Learned estimates of DFT results for known or invented materials

With ML-r2SCAN meta-GGA, we obtain for K1 O3 Rb1 Ti1 (P21/m) an electron effective mass of 3 electron masses. With ML-r2SCAN meta-GGA, we obtain for Ce3 In1 S6 (I41) an electron effective mass of 2.5 electron masses. With ML-r2SCAN+rVV10, we obtain for Mg4ZnCd3O8 (Cm) an electron effective mass of 0.3 electron masses. With ML-r2SCAN+rVV10, we obtain for Na2TbHoPo4 (R-3m) an electron effective mass of 0.5 electron masses. Calculations on Ba3 Ca2 Ga5 H5 Sn5 (P3m1) with ML-r2SCAN+rVV10 yield an electron effective mass of 0.22 electron masses. Calculations on I1 O6 Rb1 Sn1 (P312) with ML-r2SCAN meta-GGA yield an electron effective mass of 0.6 electron masses. Calculations on Bi2 Cl1 O4 Y1 (P4/mmm) with ML-r2SCAN meta-GGA yield an electron effective mass of 0.3 electron masses. Calculations on Cs2ZnRh2Se6 (C2/m) with ML-r2SCAN meta-GGA yield an electron effective mass of 0.9 electron masses. With ML-r2SCAN+U, we obtain for CaSb2FeO6 (R3) an electron effective mass of 1.7 electron masses. With ML-r2SCAN+rVV10, we obtain for Cs2 Cu2 Se9 Sn2 Te2 Y2 (Pm) an electron effective mass of 0.5 electron masses. With ML-r2SCAN, without spin-orbit coupling, over all directions, we obtain for AcH(CN2) (P21/m) an electron effective mass of 1.1 electron masses. Calculations on Mg2 O4 Rb2 Zn1 (R-3) with ML-r2SCAN+rVV10 yield an electron effective mass of 0.4 electron masses. Calculations on lithium indium molybdate (P21/c) with ML-r2SCAN meta-GGA yield an electron effective mass of 5 electron masses. Calculations on Cl6 In1 K2 Tl1 (P2) with ML-r2SCAN+rVV10 yield an electron effective mass of 1.0 electron masses. Calculations on Al1 F6 Na1 V1 (P-31c) with ML-r2SCAN+U yield an electron effective mass of 0.6 electron masses. With ML-r2SCAN meta-GGA, we obtain for Al4 Sb1 Si1 Te3 (P3m1) an electron effective mass of 0.6 electron masses. Calculations on Ca2 Cr1 H9 K2 (Pnn2) with ML-r2SCAN meta-GGA yield an electron effective mass of 1.8 electron masses. With ML-r2SCAN meta-GGA, we obtain for Al3 F5 H4 (C2/c) an electron effective mass of 0.8 electron masses. With ML-r2SCAN meta-GGA, we obtain for Ca3 Mg3 N4 (P1) an electron effective mass of 0.3 electron masses. Calculations on Ca1 Mg1 S3 Sr1 (Cmcm) with ML-r2SCAN+rVV10 yield an electron effective mass of 0.5 electron masses. With ML-r2SCAN+rVV10, we obtain for F5 K1 Zn2 (P21/m) an electron effective mass of 0.5 electron masses. Calculations on K3Sc4Tl9Bi8Se24 (Pm) with ML-r2SCAN+rVV10 yield an electron effective mass of 0.3 electron masses. Calculations on Hf2 O6 Pb1 (P321) with ML-r2SCAN+rVV10 yield an electron effective mass of 0.6 electron masses. With ML-r2SCAN+U+rVV10, we obtain for Cl4 Co1 Ra1 (I41/amd) an electron effective mass of 29 electron masses.